Estimates for ideal, clean interfaces

[estimated r2SCAN+rVV10] Pm-3m Ni3Si(100) on R-3c IrF3(10-11) (remark: this method failed a lab check: work of separation): W_sep = 2.7 J m-2
[estimated r2SCAN+rVV10] Fm-3m ScSe(100) on P42/mnm RuO2(110): W_sep = 3.6 J m-2
[estimated r2SCAN+rVV10] tetragonal Pt2Si(101)/hexagonal Ti5Si3(10-11) interface: W_sep = 3.7 J m-2
[estimated r2SCAN+rVV10] Cmcm Hf3AlN(001) on P42/mnm MgF2(110) (remark: this method failed a lab check: work of separation): W_sep = 0.9 J m-2
[estimated r2SCAN+rVV10] Fd-3m ZrW2(111) on Fm-3m Rb2O(111) (remark: this method failed a lab check: work of separation): W_sep = 2.2 J m-2
[estimated r2SCAN+rVV10] orthorhombic SrSn(001)/cubic CdTe(110) interface (remark: this method failed a lab check: work of separation): W_sep = 0.7 J m-2
[estimated r2SCAN+rVV10] orthorhombic Cu2MgSiSe4(010)/hexagonal LiNbO2(0001) interface: W_sep = 0.5 J m-2
[estimated r2SCAN+rVV10] Fm-3m Cu(111) on Pnma SrZnO2(100) (remark: this method failed a lab check: work of separation): W_sep = 0.9 J m-2
[estimated r2SCAN+rVV10] Im-3m V(111) on P21/c Ba2Bi2O5(100) (remark: this method failed a lab check: work of separation): W_sep = 2.4 J m-2
[estimated r2SCAN+rVV10] tetragonal CoGa3(111)/rhombohedral GeSb2Te4(0001) interface (remark: this method failed a lab check: work of separation): W_sep = 0.7 J m-2
[estimated r2SCAN+rVV10] C2/c V2Se9(110) on Pm-3m TlBr(110): W_sep = 0.2 J m-2
[estimated r2SCAN+rVV10] cubic Al(110)/trigonal SnS2(0001) interface (remark: this method failed a lab check: work of separation): W_sep = 1.4 J m-2
[estimated r2SCAN+rVV10] Pmmn Cu3Al(001) on Pm-3m ScPt(110): W_sep = 2.7 J m-2
[estimated r2SCAN+rVV10] hexagonal Zn(0001)/tetragonal KN3(100) interface (remark: this method failed a lab check: work of separation): W_sep = 0.4 J m-2
[estimated r2SCAN+rVV10] cubic Au(100)/cubic ZrRh3(100) interface: W_sep = 3.8 J m-2
[estimated r2SCAN+rVV10] orthorhombic CrB(021)/hexagonal YCu5(0001) interface: W_sep = 5 J m-2
[estimated r2SCAN+rVV10] R-3m CaCN2(11-20) on Pnma SrHfO3(001): W_sep = 1.4 J m-2
[estimated r2SCAN+rVV10] Pnma Cr3C2(001) on F-43m ZnTe(110) (remark: this method failed a lab check: work of separation): W_sep = 1.9 J m-2
[estimated r2SCAN+rVV10] trigonal Sc2C(0001)/cubic Pt(100) interface: W_sep = 5.7 J m-2
[estimated r2SCAN+rVV10] Pm-3m PaIr3(111) on Pm-3m BaSnO3(100) (remark: this method failed a lab check: work of separation): W_sep = 2.6 J m-2
[estimated r2SCAN+rVV10] monoclinic La2Si2O7(011)/rhombohedral AgScO2(0001) interface: W_sep = 1.7 J m-2
[estimated r2SCAN+rVV10] tetragonal In(110)/SnSe(010) (Cmcm) interface (remark: this method failed a lab check: work of separation): W_sep = 0.5 J m-2
[estimated r2SCAN+rVV10] hexagonal PbI2(0001) [4H polytype]/rhombohedral NiTiO3(0001) interface: W_sep = 0.4 J m-2
[estimated r2SCAN+rVV10] cubic HfRu(100)/tetragonal Ta2B(101) interface: W_sep = 5.5 J m-2
[estimated r2SCAN+rVV10] tetragonal MoSi2(001)/cubic ZrMo2(111) interface: W_sep = 4.8 J m-2
[estimated r2SCAN+rVV10] orthorhombic ScGe(111)/tetragonal Hf2Ge(101) interface: W_sep = 2.9 J m-2
[estimated r2SCAN+rVV10] Fm-3m ZrN(100) on Pm-3m NdHg(111): W_sep = 1.6 J m-2
[estimated r2SCAN+rVV10] cubic NdZn(110)/orthorhombic BiVO4(010) interface (remark: this method failed a lab check: work of separation): W_sep = 2 J m-2
[estimated r2SCAN+rVV10] rhombohedral NaHoS2(10-14)/cubic PrN(100) interface: W_sep = 0.9 J m-2
[estimated r2SCAN+rVV10] Pnnm Ti2Se(010) on F-43m BAs(111)A (remark: this method failed a lab check: work of separation): W_sep = 3.1 J m-2
[estimated r2SCAN+rVV10] P4/mmm NbRu(110) on P-6m2 WC(10-11): W_sep = 5.3 J m-2
[estimated r2SCAN+rVV10] I41/amd Sn(100) on Fm-3m Pt(110): W_sep = 3.7 J m-2